| crystal | symmetry | case | functional | result |
|---|---|---|---|---|
| ZnV3O13As3 | P1, no. 1 | - | ML-r2SCAN+U | hole eff. mass 7.7 m₀ |
| AgCuZrSe3 | P-1, no. 2 | - | ML-r2SCAN+rVV10 | hole eff. mass 0.64 m₀ |
| Ce(IO3)2Br2 | Pna21 | - | ML-r2SCAN | hole eff. mass 3.7 m₀ |
| Li20Nb2Si3Ru5O30 | C2, no. 5 | - | ML-r2SCAN | hole eff. mass 12.3 m₀ |
| Hf5CdGe2S3O12 | P21 | - | ML-r2SCAN, averaged at 300 K, over all directions | average hole effective mass 1.90 m₀ |
| La2Cu(AsO4)2·2H2O | P21/c, no. 14 | - | ML-r2SCAN | hole eff. mass 19.0 m₀ |
| SnCaBaCl6 | P-31c, no. 163 | - | ML-r2SCAN+rVV10 | hole eff. mass 5.0 m₀ |
| InCs2Br5 | P4/mmm, no. 123 | - | ML-r2SCAN+rVV10 | hole eff. mass 1.82 m₀ |
| Cd2BaCs2Se4 | C2/m, no. 12 | - | ML-r2SCAN+rVV10 | hole eff. mass 1.22 m₀ |
| CsBiMn4Te3 | Amm2 | carriers: holes | ML-HSE06 with spin-orbit coupling where it matters, averaged at 300 K, over all directions | direction-averaged hole mass from HSE06 0.67 m₀ |
| WNa2Cl6 | C2/m, no. 12 | - | ML-r2SCAN+U+rVV10 | hole eff. mass 4.4 m₀ |
| Al2MnI2Cl6 | C2/m, no. 12 | - | ML-r2SCAN+U+rVV10 | hole eff. mass 6.6 m₀ |
| SrTeSe3 | P21/m, no. 11 | - | ML-r2SCAN+rVV10 | hole eff. mass 0.52 m₀ |
| Al12Si4Pt2C15 | C2/c | - | ML-r2SCAN | hole eff. mass 1.33 m₀ |
| Co9Cu3O16 | P-4, no. 81 | - | ML-r2SCAN+U | hole eff. mass 7.4 m₀ |
| SrRa2S3 | P-3m1, no. 164 | - | ML-r2SCAN+rVV10 | hole eff. mass 1.15 m₀ |